compound & symmetry & functional & result \\
\hline
BaHf2Mg2Ge2Te2O16 & P-31c, no. 163 & ML-r²SCAN & average linear thermal expansion coefficient at 300 K 6.7 ×10⁻⁶ K⁻¹ \\
Na3ZrCoB19 & P21/m, no. 11 & ML-r2SCAN, quasi-harmonic to first order & r²SCAN orientation-averaged coefficient of linear thermal expansion at 300 K 6.8 ×10⁻⁶ K⁻¹ \\